| crystal | space group | functional | remark | highest Γ-point phonon frequency [cm^-1] |
|---|---|---|---|---|
| ErCuSe2 | P3m1 | ML-r2SCANh | without LO-TO splitting | 210 |
| Ba2MgTi2O7 | I4/mmm | ML-DFT-HSE06 | without LO-TO splitting | 714 |
| Ce3DyIn5Pt3 | Imma | ML-DFT-r2SCAN | without LO-TO splitting | 179 |
| NaAl7O2N6 | P2/m | ML-DFT-r2SCAN | without LO-TO splitting | 906 |
| EuV5C10 | P1 | ML-r2SCAN+U | without LO-TO splitting | 1430 |
| CsC3N3Se3 | P-6m2 | ML-r2SCANh | without LO-TO splitting | 2291 |
| Sc17TiMo3O36 | P1 | ML-DFT-r2SCAN | without LO-TO splitting | 800 |
| LiBa2AsO | P2_1/m | ML-r2SCAN+rVV10 | without LO-TO splitting | 503 |